Estimated by a model fitted to DFT

GeO2 in P42/mnm, interstitial Ga diffusion, rutile, charge +3 by ML-estimated r2SCAN => activation energy for migration 0.3 eV
WS2 in P63/mmc, interstitial tin diffusion, bulk 2H, charge 0 by estimated r2SCAN => migration barrier 1.12 eV
BAs, Ni(i)(+1), zinc-blende by ML-predicted r2SCAN => migration barrier 1.1 eV
TiO2, +3 state of Sc_i, anatase by ML-predicted r2SCAN => migration barrier 1.13 eV
Y3Al5O12 in Ia-3d, S substituting O and migrating via a O vacancy, q = +2, garnet by ML-HSE06 => activation energy for migration 1.81 eV
zinc-blende InP, Mo_i in charge state +1 by ML-estimated r2SCAN => migration barrier 1.01 eV
ZrO2, +2 state of interstitial Sn, monoclinic by surrogate r2SCAN => long-range migration barrier 2.4 eV
WSe2 in P63/mmc, I interstitial with charge +1, bulk 2H by ML-estimated HSE06 => migration enthalpy 1.13 eV
C in Fd-3m, diffusing Re interstitials, q = -1, diamond-cubic by estimated r2SCAN => migration barrier 4.36 eV
Ni in Fm-3m, As migration by the vacancy mechanism, fcc, on Ni's site, paired with a vacancy of Ni by ML-estimated r2SCAN => diffusion barrier 1.23 eV
TiC in Fm-3m, Cr migration by the vacancy mechanism, rock-salt, on Ti's site, paired with a vacancy of Ti by ML-estimated r2SCAN => diffusion barrier 4.74 eV
Hf0.5Zr0.5O2 in hafnia's polar orthorhombic form, with Hf and Zr in alternate (001) planes, Cr atom at an interstitial site with charge +3 by ML-r2SCAN => hopping barrier for long-range diffusion 2.7 eV